# Values estimated by a neural network for possibly hypothetical materials (not simulated directly)

With ML-r2SCAN with HSE06 band edges, we obtain for Se vacancy in AuInSe2 [Cc] (in the growth that favours it most) (remark: further charges may be stable) a midgap formation energy of 1.55 eV. With ML-HSE06, we obtain for PdAg$_2$S$_2$ (001) [Immm, no. 71] (from the bulk band edges) an ionization potential of 5.20 eV. With ML-r2SCAN with hybrid band edges, we obtain for amorphous Ge1O1.71N0.19 on Si (remark: a learned potential made the glass; this method failed a lab check) a conduction band offset E$_c$(Ge$_1$O$_{1.71}$N$_{0.19}$) − E$_c$(Si) of 0.45 eV. Calculations on ScCN2 [Pnma] with ML-r2SCAN yield an E$_f$ of -0.99 eV/atom. With ML-r2SCAN, we obtain for a LuTi/a-ZrO$_2$ stack (remark: a learned potential made the glass) an unrelaxed W$_{sep}$ of 4.69 J/m2. With ML-r2SCAN, we obtain for Ba2Pd5Si4 [Fmmm] a plasma frequency of 3.57 eV. With ML-r2SCAN on a learned potential's paths, we obtain for $\mathrm{Va_{C}}$ migration in MoC (molybdenum monocarbide) [Fm-3m, no. 225] (path: the easiest) an activation energy for migration of 1.78 eV. With ML-r2SCAN+rVV10, we obtain for the Sn-terminated Ti$_2$SnC (0001)–CuZn (110) interface (remark: this method failed a lab check) a work of separation of 2.00 J/m2.